# Values estimated by a neural network for real and hypothetical materials (not simulated directly)

SrRuO₃(010) on top of Ba₂ZnAs₂(110)
functional: ML-r2SCAN+rVV10
remark: this method failed a lab check
W_sep: 2.1 J m-2

ZnGa₂Se₄(001) on top of LaSF(101), coincidence cell 2
functional: ML-r2SCAN+rVV10
remark: this method failed a lab check
W_sep: 0.9 J m-2

Ti₅Si₃(10-10) on top of monoclinic MoO₂(010), coincidence cell 2
functional: ML-r2SCAN+rVV10
remark: this method failed a lab check
W_sep: 4.0 J m-2

P63/mmc La(0001) on Fm-3m K2Te(111), fit 2
functional: ML-r2SCAN+rVV10
remark: this method failed a lab check
W_sep: 0.4 J m-2

TiAl(101) on top of hexagonal CdS(10-10)
functional: ML-r2SCAN+rVV10
remark: this method failed a lab check
W_sep: 1.6 J m-2

HgIn(11-20) on top of Ca₂SnO₄(010)
functional: ML-r2SCAN+rVV10
remark: this method failed a lab check
W_sep: 1.2 J m-2

WC(10-11) on top of AgGaSe₂(101), coincidence cell 3
functional: ML-r2SCAN+rVV10
remark: this method failed a lab check
W_sep: 2.1 J m-2

Cmcm CaTi2O4(001) on Pnma NiSi(001), fit 2
functional: ML-r2SCAN+rVV10
remark: this method failed a lab check
W_sep: 2.2 J m-2

ZnAl₂S₄(111) on top of InSb(110)
functional: ML-r2SCAN+rVV10
remark: this method failed a lab check
W_sep: 0.7 J m-2

P-3m1 Pr2O3(0001) on Pnma MgB4(100)
functional: ML-r2SCAN+rVV10
remark: this method failed a lab check
W_sep: 1.1 J m-2

LaFeO₃(100) on top of ZnGeP₂(110)
functional: ML-r2SCAN+rVV10
remark: this method failed a lab check
W_sep: 1.5 J m-2

YPd₃(100) on top of Bi₄Te₃(10-14)
functional: ML-r2SCAN+rVV10
remark: this method failed a lab check
W_sep: 2.2 J m-2

Pnma FeB(110) on Pnma Sb2S3(100)
functional: ML-r2SCAN+rVV10
remark: this method failed a lab check
W_sep: 1.2 J m-2

MgGeO₃(11-1) on top of rhombohedral LaAlO₃(11-20)
functional: ML-r2SCAN+rVV10
remark: this method failed a lab check
W_sep: 1.8 J m-2

AlP(110) on top of LaCuO₂(01-12)
functional: ML-r2SCAN+rVV10
remark: this method failed a lab check
W_sep: 1.1 J m-2

VNi₃(001) on top of BaSnO₃(100)
functional: ML-r2SCAN+rVV10
remark: this method failed a lab check
W_sep: 3.2 J m-2